Bi3 Sc8 Sr3 (Immm) by ML-r²SCAN -> imaginary part of the dielectric constant due to interband transitions at 0.5 eV 37